Properties predicted by machine learning (not calculations):

Q: What does ML-r2SCAN+rVV10 give for BiLaCaS (space group R3m)?
A: The predicted bandgap volume deformation potential α<sub>V</sub> is 2.4 eV.

Task: estimate the ML-r2SCAN meta-GGA result for lanthanum scandate (LaScO<sub>3</sub>) (space group R3c) (at 300 K).
Answer: heat capacity at constant volume (C<sub>v</sub>) 2.5 MJ/(m³ K)